Approximate values: calculated results with some random noise added.

Modelling ScPd3 on SiGe(110) (remark: this method failed its lab check) with approximate r2SCAN with HSE06 band edges, one finds that the hole Schottky barrier is 0.4 eV.
Modelling the vacancy–H complex (Va_C–H_i) in C (carbon) (No. 227) (remark: v_C–H_i(-3) may not be converged) with approximate DFT-HSE06, one finds that the Ec − ε(3-/2-) is about 0.07 eV.
For the electron Schottky barrier of WN on a Ge (110) substrate (remark: this method failed its lab check), approximate r2SCAN with HSE06 band edges yields about 0.41 eV.
Approximate HSE06 (VASP, unrelaxed, datasets: semicore) | gallium replacing silicon at site 1 (surrounded by 3 Ge and 1 Si) in atomic layer 3 of sample 4 of an amorphous Ti0.50(Si,Ge)0.50 contact on Si0.5Ge0.5 | electron Schottky barrier shift ΔφBn | 0.37 eV
Approximate DFT-HSE06 puts the migration barrier in all three dimensions for interstitial S diffusion in ordered zinc-blende SiGe (No. 216, neutral) (remark: The program warned of excitonic_instability at the lowest form or on the highest hop, so an electronic state may not be the lowest; At the highest saddle the closed shell isn't the lowest electronic state) at 1.97 eV.
Result for an oxygen divacancy (VO–VO) in cubic yttrium oxide (No. 206), approximate PBE0 level, ε(0/+) − Ev: about 4.80 eV.
We consider Pr (0001)/V2AlC (0001), for which the approximate r2SCAN+rVV10 work of separation per unit area is 3.15 J m-2.
Result for Al on Ti's site next to La on Sr's site in tetragonal SrTiO3 (I4/mcm) (remark: sensitive to the host's soft mode; the perfect host can distort, which the reference lacks), approximate DFT-HSE06 level, metastable Ec − ε(0/+): about 2.8 eV.
In the case of the N–vacancy complex (NO–VO) in zircon (ZrSiO4), the E_bind (> 0 is attractive) for N_O^• + Va_O^•• -> (N_O–Va_O)^••• from approximate DFT-r2SCAN is -0.2 eV.
We report the approximate DFT-HSE06 metastable ε(+/2+) − Ev for P on C's site next to P on C's site in C (Fd-3m) as 3.08 eV.
Approximate DFT-r2SCAN | Sn replacing Al, Ga or In at the interface of In0.5Al0.5P grown on (001) In0.5Ga0.5P (incorporated dose: 1.55x10^14 at/cm2) | impurity energy difference (In0.5Al0.5P bulk minus In0.5Ga0.5P bulk) | 0.2 eV
Approximate DFT-r2SCAN predicts the E_bind (> 0 is attractive) for B_Si′ + H_i^• -> (B_Si–H_i)^× for the B–H complex (B_Si–H_i) in beta-silicon carbide to be 1.9 eV.
Within the approximate DFT-r2SCAN approximation, the relative energy of the most stable configuration found at 5.06 Å separation (q = +1, closest pair set to zero) for the O–Re complex (OS–ReW) in 2H-tungsten disulfide (No. 194) takes the value about -0.12 eV.
